Estimates from a network trained on simulations for real and hypothetical materials.

EuBiCNO2 (P-1)
functional: ML-DFT (r2SCAN)
vibrational free energy (200 K): 52 meV/atom

Ca2(SO3)(SO4) (P-1)
functional: ML-DFT (r2SCAN)
Debye temperature of the mean phonon frequency: 863 K